At the ML-DD-r2SCANH with spin-orbit coupling level, Ga₂Hg₃Li₂S₂Cl₆ (P1̄, No. 2) shows a difference between the lowest direct and fundamental band gaps (E_dir − Eg) in DD-r2SCANH of 0.15 eV. At the ML-DD-r2SCANH with spin-orbit coupling level, rubidium strontium vanadium oxide (Rb₆Sr₂₀VO₂₆) (I4mm, No. 107) shows a difference between the lowest direct and fundamental band gaps (E_dir − Eg) in DD-r2SCANH of 0.02 eV. At the ML-DD-r2SCANH with spin-orbit coupling level, Fe₄O₅H₂ (P3̄m1, No. 164) shows a difference between the lowest direct and fundamental band gaps (E_dir − Eg) in DD-r2SCANH of 0.05 eV. According to ML-DD-r2SCANH with spin-orbit coupling, BeAg₂SiTe₄ (I4̄, No. 82) has a difference between the lowest direct and fundamental band gaps (E_dir − Eg) in DD-r2SCANH of 0.15 eV.